A fitted model's guesses for materials that may not exist (not simulated directly).

Compound	Symmetry	System	Functional	Remark	Result
Sr6TaCr5O20	Cm	(001) surface, from the bulk band edges	ML-DFT-HSE06	-	valence band maximum below the vacuum level 5.1 eV
Sr6Mg(CO3)7	R-3, no. 148	-	ML-DFT-r2SCAN	-	r2SCAN electronic dielectric constant 2.7
(131)-oriented Y2HfO5 surface	Cmcm, no. 63	from the bulk band edges	ML-DFT-HSE06	-	valence band maximum below the vacuum level 6.8 eV
melt-quenched amorphous SiO2-GeO2 (molar ratio 59:41)	-	-	ML-r2SCAN+rVV10	a learned potential made the glass	ΔE_form -2.5 eV atom⁻¹
YRh5	Cmmm	(131) surface	an ML model of the study of adsorption in HSE06+D4 (starting from r2SCAN's structures)	-	adsorption energy ΔE_H calculated with HSE06+D4 -1.1 eV
junction between In0.5Al0.1875Ga0.3125P and Al0.3125Ga0.6875As0.8125P0.1875, strained to GaAs0.125P0.875 (001)	-	-	ML-HSE06 with spin–orbit coupling	this method failed a lab check	valence-band edge of the first layer above that of the second layer -0.3 eV
cubic TbHg(110)/cubic CdF2(111)	-	-	ML-r2SCAN+rVV10 with HSE06 band edges	this method failed a lab check; 4f levels left out	electron Schottky barrier 0.1 eV
MnCoS2	P-4m2, no. 115	300 K	ML-r2SCAN+rVV10	-	isotopically pure lattice thermal conductivity 12 W/m-K
Ti4Ni3	P6/mmm, no. 191	-	ML-r2SCAN, from the Fermi surface	-	average plasma frequency 3.6 eV
Pt(111) deposited on Y2Si2O7(110) (thortveitite structure)	-	-	ML-r2SCAN+rVV10 with HSE06 band edges	-	electron Schottky barrier 3.3 eV
Rb2Na4Cd2Se5	P4_2/mnm, no. 136	-	ML-DFT-r2SCAN	-	predicted band-gap energy 1.9 eV
Mo(110) on SnO2(100) (rutile structure)	-	-	ML-r2SCAN+rVV10 with HSE06 band edges	-	electron Schottky barrier -0.5 eV
V9Hg2B16	R-3m, no. 166	boron hopping between interstitial positions, path: the easiest	ML-r2SCAN on a learned potential's paths	-	Em 1.2 eV
TaAg6Hg3S3Br11	Cmc2_1, no. 36	-	ML-r2SCAN+rVV10	-	effective mass of holes 2.2 mₑ
hexagonal AuSn(10-11)/emplectite BiCuS2(001)	-	-	ML-r2SCAN+rVV10 with HSE06 band edges	this method failed a lab check	electron Schottky barrier 0.0 eV
cubic HgF2(111)/t-HfO2(100)	-	-	ML-r2SCAN+rVV10 with HSE06 band edges	-	valence-band edge of the film above that of the substrate -0.9 eV
K3Sr(BO3)2	P-3m1	-	ML-DFT-r2SCAN	-	compression modulus 48 GPa
NiPt3	P4/mmm, no. 123	-	ML-DFT-r2SCAN	-	predicted band-gap energy 0.0 eV
C9H12N2O2S	P-1	-	ML-DD-r2SCANH with spin-orbit coupling	-	predicted band-gap energy 5.5 eV
AlN/In0.25Al0.625Ga0.125N on AlN(0001)	-	-	ML-HSE06 with spin–orbit coupling	this method failed a lab check	conduction-band edge of the second layer above that of the first layer -1.5 eV
Tm2S3	P-62m	interstitial Tm	ML-r2SCAN+rVV10 with HSE06 band edges	further charges may be stable; 4f levels left out	(+/0) level relative to the valence band maximum 1.7 eV
C13H13Cl2NO	P2_1, no. 4	-	ML-r2SCAN+U and HSE06	-	high-frequency relative permittivity 2.8
Ho3TaO7	Cmcm, no. 63	holmium diffusion via vacancies, ion charge: 3, path: the easiest	ML-HSE06 on a learned potential's paths	-	Em 2.3 eV
Mg2BN2Cl	Pbca, no. 61	-	ML-DFT-r2SCAN	-	effective mass of holes 5 mₑ